formula	space group	theory	remark	result
a-Al2O3-TiO2-SrO-SiO2 (molar ratio 41.8:31.2:17:9.9)	-	ML-r2SCAN	a learned potential made the glass	predicted bandgap energy with band tails included 3.4 eV
monolayer SnS on HfSiS	-	ML-r2SCAN+rVV10 with HSE06 band edges	this method failed a lab check	Schottky barrier height for electrons 1.6 eV
P63mc BeO(10-10) on I-42d AgInSe2(101)	-	ML-r2SCAN+rVV10 with HSE06 band edges	-	Ev(BeO) - Ev(AgInSe2) -3.0 eV
Ba3InP3 (001) surface	Cmce	ML-r2SCAN+rVV10	-	valence band maximum below the vacuum level 3.0 eV
TaPt2 on AlGaN2(10-10)	-	ML-r2SCAN	-	interface energy 1.9 J/m^2
MnU2N3 (010) surface	Immm	ML-r2SCAN	-	work function Φ 2.7 eV
Sc4Mn8Si7B6 (102) surface	I4/mcm	an ML model of the study of adsorption in HSE06 (starting from r2SCAN's structures)	-	C adsorption energy (HSE06) 1.7 eV
La3Nb3N8 (001) surface	P2_1/c	ML-r2SCAN	-	valence band maximum below the vacuum level 4.9 eV